Predictions of a model fitted to DFT for materials that may not exist (not calculations)

With ML-DFT-r2SCAN, we obtain for amorphous SiO2/HfO2 with an oxide layer of 75% Ba and 25% Sc (remark: a learned potential made the glass; this method failed a lab check; the HfO2 is largely crystalline) a V_t shift of -1.13 V.

With ML-DFT-r2SCAN, we obtain for amorphous SiO2/HfO2 with an oxide layer of 75% Sr and 25% P (remark: a learned potential made the glass; this method failed a lab check; the HfO2 is largely crystalline) a V_t shift of -0.94 V.

Calculations on a-SiO₂/a-HfO₂ (oxide layer: 50% Po + 50% Tm) with ML-DFT-r2SCAN (remark: a learned potential made the glass; this method failed a lab check; the HfO2 is largely crystalline) yield a V_t shift of -0.72 V.

Calculations on a-SiO₂/a-HfO₂ (oxide layer: 50% Tb + 50% Y) with ML-DFT-r2SCAN (remark: a learned potential made the glass; this method failed a lab check; the HfO2 is largely crystalline) yield a V_t shift of -0.41 V.

Calculations on an amorphous SiO₂/HfO₂ gate stack with 10.9×10¹⁴ cations/cm² in its 50% Dy–50% Ho oxide dipole layer with ML-DFT-r2SCAN (remark: a learned potential made the glass; this method failed a lab check; the HfO2 is largely crystalline) yield a V_t shift of -0.36 V.

With ML-DFT-r2SCAN, we obtain for amorphous SiO2/HfO2 with an oxide layer of 75% Nb and 25% Tb (remark: a learned potential made the glass; this method failed a lab check; the HfO2 is largely crystalline) a V_t shift of -0.17 V.

With ML-DFT-r2SCAN, we obtain for a-SiO₂/a-HfO₂ (oxide layer: 75% Pa + 25% Ta) (remark: a learned potential made the glass; this method failed a lab check; the HfO2 is largely crystalline) a V_t shift of -0.21 V.

With ML-DFT-r2SCAN, we obtain for a-SiO₂/a-HfO₂ (oxide layer: 75% Sn + 25% Al) (remark: a learned potential made the glass; this method failed a lab check; the HfO2 is largely crystalline) a V_t shift of 0.02 V.

Calculations on a-SiO₂/a-HfO₂ (oxide layer: 50% Ge + 50% Pm) with ML-DFT-r2SCAN (remark: a learned potential made the glass; this method failed a lab check; the HfO2 is largely crystalline) yield a V_t shift of -0.29 V.

Calculations on a-SiO₂/a-HfO₂ (oxide layer: 50% Po + 50% Mo) with ML-DFT-r2SCAN (remark: a learned potential made the glass; this method failed a lab check; the HfO2 is largely crystalline) yield a V_t shift of -0.81 V.

Calculations on a-SiO₂/a-HfO₂ (oxide layer: 50% Ba + 50% Sr) with ML-DFT-r2SCAN (remark: a learned potential made the glass; this method failed a lab check; the HfO2 is largely crystalline) yield a V_t shift of -1.29 V.

Calculations on amorphous SiO2/HfO2 with an oxide layer of 50% Bi and 50% Ti with ML-DFT-r2SCAN (remark: a learned potential made the glass; this method failed a lab check; the HfO2 is largely crystalline) yield a V_t shift of -0.40 V.

With ML-DFT-r2SCAN, we obtain for a-SiO₂/a-HfO₂ (oxide layer: 75% V + 25% Tb) (remark: a learned potential made the glass; this method failed a lab check; the HfO2 is largely crystalline) a V_t shift of -0.22 V.

Calculations on an amorphous SiO₂/HfO₂ gate stack with 3.6×10¹⁴ cations/cm² in its 50% Dy–50% W oxide dipole layer with ML-DFT-r2SCAN (remark: a learned potential made the glass; this method failed a lab check; the HfO2 is largely crystalline) yield a V_t shift of -0.21 V.

With ML-DFT-r2SCAN, we obtain for amorphous SiO2/HfO2 with an oxide layer of 75% Sn and 25% Bi (remark: a learned potential made the glass; this method failed a lab check; the HfO2 is largely crystalline) a V_t shift of -0.21 V.

With ML-DFT-r2SCAN, we obtain for a-SiO₂/a-HfO₂ (oxide layer: 50% Ge + 50% Yb) (remark: a learned potential made the glass; this method failed a lab check; the HfO2 is largely crystalline) a V_t shift of -0.12 V.

Calculations on a-SiO₂/a-HfO₂ (oxide layer: 75% Ce + 25% In) with ML-DFT-r2SCAN (remark: a learned potential made the glass; this method failed a lab check; the HfO2 is largely crystalline) yield a V_t shift of -0.42 V.

With ML-DFT-r2SCAN, we obtain for a-SiO₂/a-HfO₂ (oxide layer: 75% Sc + 25% Al) (remark: a learned potential made the glass; this method failed a lab check; the HfO2 is largely crystalline) a V_t shift of -0.07 V.

Calculations on a-SiO₂/a-HfO₂ (oxide layer: 75% Lu + 25% Ac) with ML-DFT-r2SCAN (remark: a learned potential made the glass; this method failed a lab check; the HfO2 is largely crystalline) yield a V_t shift of -0.33 V.

Calculations on a-SiO₂/a-HfO₂ (oxide layer: 75% Yb + 25% Tc) with ML-DFT-r2SCAN (remark: a learned potential made the glass; this method failed a lab check; the HfO2 is largely crystalline) yield a V_t shift of -0.21 V.

Calculations on amorphous SiO2/HfO2 with an oxide layer of 50% Na and 50% W with ML-DFT-r2SCAN (remark: a learned potential made the glass; this method failed a lab check; the HfO2 is largely crystalline) yield a V_t shift of -1.01 V.

Calculations on amorphous SiO2/HfO2 with an oxide layer of 75% Sc and 25% U with ML-DFT-r2SCAN (remark: a learned potential made the glass; this method failed a lab check; the HfO2 is largely crystalline) yield a V_t shift of -0.14 V.

With ML-DFT-r2SCAN, we obtain for a-SiO₂/a-HfO₂ (oxide layer: 75% Sc + 25% V) (remark: a learned potential made the glass; this method failed a lab check; the HfO2 is largely crystalline) a V_t shift of -0.15 V.

Calculations on amorphous SiO2/HfO2 with an oxide layer of 50% Ba and 50% Eu with ML-DFT-r2SCAN (remark: a learned potential made the glass; this method failed a lab check; the HfO2 is largely crystalline) yield a V_t shift of -0.97 V.

With ML-DFT-r2SCAN, we obtain for amorphous SiO2/HfO2 with an oxide layer of 75% Pb and 25% B (remark: a learned potential made the glass; this method failed a lab check; the HfO2 is largely crystalline) a V_t shift of -0.86 V.

With ML-DFT-r2SCAN, we obtain for a-SiO₂/a-HfO₂ (oxide layer: 50% Li + 50% W) (remark: a learned potential made the glass; this method failed a lab check; the HfO2 is largely crystalline) a V_t shift of -0.65 V.

Calculations on the amorphous SiO₂/HfO₂ interface with 3.6×10¹⁴ molybdenum atoms per cm² added as an oxide layer with ML-DFT-r2SCAN (remark: a learned potential made the glass; this method failed a lab check; the HfO2 is largely crystalline) yield a V_t shift of -0.25 V.

Calculations on a-SiO₂/a-HfO₂ (oxide layer: 50% Be + 50% W) with ML-DFT-r2SCAN (remark: a learned potential made the glass; this method failed a lab check; the HfO2 is largely crystalline) yield a V_t shift of 0.01 V.

Calculations on a-SiO₂/a-HfO₂ (oxide layer: 75% Be + 25% Sn) with ML-DFT-r2SCAN (remark: a learned potential made the glass; this method failed a lab check; the HfO2 is largely crystalline) yield a V_t shift of 0.06 V.

With ML-DFT-r2SCAN, we obtain for amorphous SiO2/HfO2 with an oxide layer of 50% Sc and 50% V (remark: a learned potential made the glass; this method failed a lab check; the HfO2 is largely crystalline) a V_t shift of -0.16 V.

With ML-DFT-r2SCAN, we obtain for a-SiO₂/a-HfO₂ (oxide layer: 75% W + 25% Ag) (remark: a learned potential made the glass; this method failed a lab check; the HfO2 is largely crystalline) a V_t shift of -0.52 V.

Calculations on an amorphous SiO₂/HfO₂ gate stack with 3.6×10¹⁴ cations/cm² in its 50% Mg–50% Tm oxide dipole layer with ML-DFT-r2SCAN (remark: a learned potential made the glass; this method failed a lab check; the HfO2 is largely crystalline) yield a V_t shift of -0.29 V.